# Properties predicted by machine learning for known or invented materials (not calculations)

[ML-r2SCAN and r2SCAN+rVV10] Na2H2Se [C2/c]: electronic permittivity = 3.28
[ML-DFT-r2SCAN] Ag2MoO4 [Fddd]: electronic permittivity = 4.48
[ML-DFT-HSE06] Rb2UO2Cl4 [C2/m]: electronic permittivity = 2.66
[ML-DFT-r2SCAN] KBSe2O8 [P4/ncc]: electronic permittivity = 2.64
[ML-DFT-HSE06] SnGeCrO6 [P42nm]: electronic permittivity = 5.24
[ML-HSE06, on the structure from r2SCAN] Rb2MnGeO4 [Pc]: electronic permittivity = 2.77
[ML-DFT-HSE06] perovskite YVO3 [Pnma]: electronic permittivity = 4.70
[ML-DFT-r2SCAN] ordered In0.25Ga0.25Al0.5Sb [P-42m]: electronic permittivity by r2SCAN = 12.5
[ML-r2SCAN and r2SCAN+rVV10] ordered CdSe0.75S0.25 [R3m]: electronic permittivity = 6.23
[ML-r2SCAN+U and HSE06] LiCuPdF6 [Pc]: electronic permittivity = 3.49
[ML-DFT-HSE06] NaLiSb2Se5 [P21/c]: electronic permittivity = 8.7
[ML-DFT-r2SCAN] Mg2ScSbO6 [R3]: electronic permittivity = 3.66